Estimated by a model fitted to DFT

## cubic AsB (space group #216), migration of the Zr_B–Vac_B pair, zinc-blende, q = -4
surrogate r²SCAN results
migration barrier: 3.75 eV

## monoclinic O2Zr (space group #14), pair made of Ba replacing Zr and Y replacing Zr
ML-predicted HSE results
remark: shallow levels aren't counted
E(-3/-1) - E_VBM: 1.87 eV

## beta-Ga2O3 (space group C2/m), P on Ga's site next to interstitial H
estimated HSE results
Eb for P_Ga^0 + H_i^+1 → (P_Ga-H_i)^+1 (energy cost of separating the pair): 0.85 eV

## 4H-SiC (space group P63mc), Be on C's site next to Ga on Si's site
estimated HSE results
Eb for Be_C^0 + Ga_Si^-1 → (Be_C-Ga_Si)^-1 (energy cost of separating the pair): 0.69 eV